ML-r²SCAN+rVV10 gives CrY2TeAs2 (R-3c, #167) a shear modulus of 42 GPa.

ML-r²SCAN+U predicts that YCuO3 (C2/c) has a shear modulus of 51 GPa.

ML-r²SCAN+rVV10 gives ScNaTeSe (F-43m, #216) a shear modulus of 29 GPa.

ML-DFT-r2SCAN predicts that MoZr3N6 (Ibca, #73) has a shear modulus of 109 GPa.

ML-DFT-r2SCAN gives Nb3Si13 (Amm2, #38) a shear modulus of 104 GPa.

ML-r²SCAN+rVV10 predicts that Hf4ZnSe8 (P3m1, #156) has a shear modulus of 25 GPa.

ML-r²SCAN+rVV10 gives Mo2HfSe4La2 (R3m, #160) a shear modulus of 45 GPa.

ML-DFT-r2SCAN predicts that CuAg2Zn (Imm2) has a shear modulus of 30 GPa.